Estimated by a model fitted to DFT

cubic NbC(100)/monoclinic MnPS₃(001) junction; ML-predicted r2SCAN+rVV10 (remark: this method failed a lab check: work of separation); work per unit area to separate the interface into two free surfaces 0.7 J/m^2
cubic MgPd(110)/hexagonal Mg(101̄1) junction; ML-predicted r2SCAN+rVV10; work per unit area to separate the interface into two free surfaces 2 J/m^2
tetragonal Ni₃P(110)/cubic TiC(100) junction; ML-predicted r2SCAN+rVV10; work per unit area to separate the interface into two free surfaces 3.2 J/m^2
B2 TbMg(100)/hexagonal ScB₂(112̄0) junction; ML-predicted r2SCAN+rVV10; work per unit area to separate the interface into two free surfaces 3.1 J/m^2
L12 ThRh₃(110)/pyrite-type PdAs₂(100) junction; ML-predicted r2SCAN+rVV10; work per unit area to separate the interface into two free surfaces 3.3 J/m^2
AlB2-type YSi₂(101̄0)/tetragonal AgInSe₂(101) junction; ML-predicted r2SCAN+rVV10 (remark: this method failed a lab check: work of separation); work per unit area to separate the interface into two free surfaces 0.9 J/m^2
hexagonal PtSb(101̄0)/monoclinic NbSb₂(001) junction; ML-predicted r2SCAN+rVV10; work per unit area to separate the interface into two free surfaces 1.8 J/m^2
bcc Na(100)/C15 YNi₂(111) junction; ML-predicted r2SCAN+rVV10; work per unit area to separate the interface into two free surfaces 1.2 J/m^2
rhombohedral TlBiS₂(101̄4)/cubic CdSe(110) junction; ML-predicted r2SCAN+rVV10; work per unit area to separate the interface into two free surfaces 0.6 J/m^2
orthorhombic CaH₂(100)/SiO₂(001) (I4̄2d) junction; ML-predicted r2SCAN+rVV10; work per unit area to separate the interface into two free surfaces 2.2 J/m^2
hexagonal Mg(0001)/monoclinic TaTe₂(201̄) junction; ML-predicted r2SCAN+rVV10; work per unit area to separate the interface into two free surfaces 0.7 J/m^2
orthorhombic Hf₃AlN(010)/rock-salt NaI(100) junction; ML-predicted r2SCAN+rVV10 (remark: this method failed a lab check: work of separation); work per unit area to separate the interface into two free surfaces 0.9 J/m^2
Fd-3m YPt2(110) on Fd-3m YIr2(110); ML-predicted r2SCAN+rVV10; work per unit area to separate the interface into two free surfaces 4.5 J/m^2
Cmcm TiSi2(010) on Fm-3m K2S(110); ML-predicted r2SCAN+rVV10 (remark: this method failed a lab check: work of separation); work per unit area to separate the interface into two free surfaces 0.7 J/m^2
β-Ta₂N(0001)/tetragonal CoSn₂(100) junction; ML-predicted r2SCAN+rVV10; work per unit area to separate the interface into two free surfaces 3.3 J/m^2
cubic LaRu₂(111)/β-Mg₂V₂O₇(001) junction; ML-predicted r2SCAN+rVV10 (remark: this method failed a lab check: work of separation); work per unit area to separate the interface into two free surfaces 1.6 J/m^2
Fm-3m MgS(100) on F-43m ZnTe(110); ML-predicted r2SCAN+rVV10; work per unit area to separate the interface into two free surfaces 0.2 J/m^2
Si₂N₂O(010) covered by W(110); ML-predicted r2SCAN+rVV10 (remark: this method failed its lab check); reversible work per unit area to separate the interface into two free surfaces 2.7 J/m^2
chalcopyrite CaGeN₂(101)/trigonal Hf₂N₂S(0001) junction; ML-predicted r2SCAN+rVV10; work per unit area to separate the interface into two free surfaces 1.5 J/m^2
B2 HoMg(110)/cubic Na₂Se(110) junction; ML-predicted r2SCAN+rVV10 (remark: this method failed a lab check: work of separation); work per unit area to separate the interface into two free surfaces 0.9 J/m^2
rhombohedral Zr₃O(112̄3)/fcc Al(110) junction; ML-predicted r2SCAN+rVV10; work per unit area to separate the interface into two free surfaces 2.9 J/m^2
hexagonal LiPd(0001)/wurtzite-derived Zn₂PN₃(100) junction; ML-predicted r2SCAN+rVV10 (remark: this method failed a lab check: work of separation); work per unit area to separate the interface into two free surfaces 1.6 J/m^2
cubic Nb₃Pt(111)/rhombohedral KLaO₂(0001) junction; ML-predicted r2SCAN+rVV10 (remark: this method failed a lab check: work of separation); work per unit area to separate the interface into two free surfaces 0.7 J/m^2
β-YSF(101̄0)/cubic KTaO₃(110) junction; ML-predicted r2SCAN+rVV10; work per unit area to separate the interface into two free surfaces 1.2 J/m^2
hexagonal CuS(0001)/fcc Co(100) junction; ML-predicted r2SCAN+rVV10; work per unit area to separate the interface into two free surfaces 3.2 J/m^2
hexagonal Nb₃S₄(101̄0)/cubic InSb(110) junction; ML-predicted r2SCAN+rVV10 (remark: this method failed a lab check: work of separation); work per unit area to separate the interface into two free surfaces 1.2 J/m^2
B2 ErMg(111)/tetragonal CuAu(101) junction; ML-predicted r2SCAN+rVV10; work per unit area to separate the interface into two free surfaces 3 J/m^2
fluorite-type PrH₂(111)/rhombohedral Y₂C(0001) junction; ML-predicted r2SCAN+rVV10; work per unit area to separate the interface into two free surfaces 1.4 J/m^2
monoclinic CuAl(112̄)/cubic TiRu(110) junction; ML-predicted r2SCAN+rVV10; work per unit area to separate the interface into two free surfaces 3.9 J/m^2
fcc Ni(111)/cubic InAs(110) junction; ML-predicted r2SCAN+rVV10 (remark: this method failed a lab check: work of separation); work per unit area to separate the interface into two free surfaces 2.1 J/m^2
cubic RhSi(111)/MAX-phase Zr₂InN(0001) junction; ML-predicted r2SCAN+rVV10; work per unit area to separate the interface into two free surfaces 5 J/m^2
Pmmn CuTe(001) on P4/mbm KAlF4(001); ML-predicted r2SCAN+rVV10 (remark: this method failed a lab check: work of separation); work per unit area to separate the interface into two free surfaces 0.1 J/m^2